ordered GdTa₁.₅Nb₁.₅O₉ (P1̄), Mg-for-Gd substitution (MgGd); ML-DD-RSH-CAM (remark: further charges may be stable); (+/0) thermodynamic transition level above the valence band edge: 1.53 eV
PbTiGe₄O₁₂ (P3̄1m), C-for-O substitution (CO); ML-r2SCAN+rVV10 with HSE06 band edges (remark: further charges may be stable); (+/0) thermodynamic transition level above the valence band edge: 2.41 eV
boron phosphide (BP) (F4̄3m), Li at an interstitial site (Liᵢ); ML-DFT-HSE06 (remark: further charges may be stable); (+/0) thermodynamic transition level above the valence band edge: 1.90 eV
CuZn2GaS4 (I-42m), Mg on Cu's site; ML-DFT-HSE06 (remark: further charges may be stable); (+/0) thermodynamic transition level above the valence band edge: 2.61 eV
Mg3InP3 (Cmce), interstitial Mg; ML-r2SCAN+rVV10 with HSE06 band edges (remark: further charges may be stable); (+/0) thermodynamic transition level above the valence band edge: 1.69 eV
CaTi₂S₄ (P1̄), Cu at an interstitial site (Cuᵢ); ML-DFT-HSE06 (remark: further charges may be stable); (+/0) thermodynamic transition level above the valence band edge: 1.29 eV
Ga₂SiS₅ (Pc), Au-for-Ga substitution (AuGa); ML-DD-RSH-CAM (remark: further charges may be stable); (+/0) thermodynamic transition level above the valence band edge: 0.67 eV
CaAl₂Se₄ (P4/nbm), Ho-for-Ca substitution (HoCa); ML-r2SCAN+rVV10 with HSE06 band edges (remark: further charges may be stable; 4f levels left out); (+/0) thermodynamic transition level above the valence band edge: 3.10 eV
RaBiSe₃ (P2₁/c), Se-site vacancy (VSe); ML-DFT-HSE06 (remark: further charges may be stable); (+/0) thermodynamic transition level above the valence band edge: 0.38 eV
BaPaF7 (P21/m), F vacancy; ML-r2SCAN with HSE06 band edges (remark: further charges may be stable); (+/0) thermodynamic transition level above the valence band edge: 5.31 eV
tristrontium aluminate (Sr₃Al₂O₆) (R3c), Si-for-Al substitution (SiAl); ML-DFT-HSE06 (remark: further charges may be stable); (+/0) thermodynamic transition level above the valence band edge: 5.03 eV
norsethite barium magnesium carbonate (R3̄c), La-for-Ba substitution (LaBa); ML-DD-RSH-CAM (remark: further charges may be stable); (+/0) thermodynamic transition level above the valence band edge: 6.80 eV
TmMoO₄F (C2/m), F-site vacancy (VF); ML-DFT-HSE06 (remark: further charges may be stable; 4f levels left out); (+/0) thermodynamic transition level above the valence band edge: 4.27 eV
Ba₃Sr₄O₇ (Immm), Cl-for-O substitution (ClO); ML-DFT-HSE06 (remark: further charges may be stable); (+/0) thermodynamic transition level above the valence band edge: 3.88 eV
La₂AgF₈ (C2/m), Pu-for-La substitution (PuLa); ML-r2SCAN with HSE06 band edges (remark: further charges may be stable); (+/0) thermodynamic transition level above the valence band edge: 1.40 eV
Sc₃AsSe₆ (Cm), As self-interstitial (Asᵢ); ML-r2SCAN+rVV10 with HSE06 band edges (remark: further charges may be stable); (+/0) thermodynamic transition level above the valence band edge: 1.19 eV